Approximate values from a learned model for materials that may not exist:

crystal  functional  remark  electron injection barrier [eV]
single-layer gallium selenide in contact with zirconium silicon selenide  ML-r2SCAN+rVV10 with HSE06 band edges  this method failed a lab check  1.60
monolayer PtS2 on PdBi2  ML-r2SCAN+rVV10 with HSE06 band edges  this method failed a lab check  0.61
single-layer lead iodide in contact with cobalt disilicide (111)  ML-r2SCAN+rVV10 with HSE06 band edges  this method failed a lab check  0.74
monolayer GaS on Ca2N  ML-r2SCAN+rVV10 with HSE06 band edges  this method failed a lab check  0.34
single-layer α-In$_2$Se$_3$ (tetrahedral indium down) in contact with lead(100)  ML-r2SCAN+rVV10 with HSE06 band edges  this method failed a lab check  0.16
single-layer tin monoxide in contact with antimony(0001)  ML-r2SCAN+rVV10 with HSE06 band edges  this method failed a lab check  1.86
single-layer zirconium diselenide in contact with cobalt disilicide (111)  ML-r2SCAN+rVV10 with HSE06 band edges  this method failed a lab check  0.30
monolayer PtSe2 on HfSiS  ML-r2SCAN+rVV10 with HSE06 band edges  this method failed a lab check  0.76
single-layer hafnium diselenide in contact with cobalt disilicide (110)  ML-r2SCAN+rVV10 with HSE06 band edges  this method failed a lab check  0.30
single-layer palladium disulfide in contact with rhodium ditelluride  ML-r2SCAN+rVV10 with HSE06 band edges  this method failed a lab check  0.96
single-layer zirconium nitride chloride in contact with copper(111)  ML-r2SCAN+rVV10 with HSE06 band edges  this method failed a lab check  0.20
single-layer antimony telluride in contact with silver(100)  ML-r2SCAN+rVV10 with HSE06 band edges  this method failed a lab check  -0.30